Estimated by a model fitted to DFT

1. monoclinic ZrO2 (P21/c), first-neighbour pair formed by a single Se atom replacing O and F substituting for O: ML-HSE06 energy gain upon F_O(+1) + Se_O(0) → F_O–Se_O(+1) 0.24 eV
2. α-quartz SiO2, nearest-neighbour configuration of substitutional Al on the Si site and Na substituting for Si: estimated HSE06 stabilization energy of the pair in Al_Si(-1) + Na_Si(0) → Al_Si–Na_Si(-1) 1.19 eV
3. zinc-blende GaAs, S on As's site next to Sc on Ga's site: estimated HSE06 binding energy when E_F lies at the conduction band's bottom 0.28 eV
4. α-quartz GeO2 (P3121), Mg on the Ge sublattice in the first coordination shell of P at a site normally held by O: ML-HSE06 binding energy (positive if they attract) (Mg_Ge(-1) + P_O(0) → Mg_Ge–P_O(-1)) 2.58 eV